Estimated by a model fitted to DFT

ML-estimated HSE06 run on ferroelectric orthorhombic HfO2, W at a site normally held by Hf with O substituting for Hf as its nearest neighbour finished: charge-conserving binding energy for O_Hf(-4) + W_Hf(-1) → O_Hf–W_Hf(-5) = 0.6 eV
ML-HSE06 run on 4H-SiC (P63mc), Ge substituting for C paired with one Mg atom in place of a host Si atom at nearest-neighbour distance finished: binding energy (positive if they attract) (Ge_C(0) + Mg_Si(-1) → Ge_C–Mg_Si(-1)) = 0.71 eV